# Surrogate-model predictions for real and hypothetical materials

- Hf5Si3NiGe6 (P4/mmm), neutral Si vacancy, Si-rich: ML-r2SCAN formation energy 1.01 eV